Surrogate-model predictions

ML-estimated r²SCAN+rVV10 run on Pna21 CdP2(110) on P2/c ScTaO4(110) finished: interfacial work of separation = 0.69 J m⁻²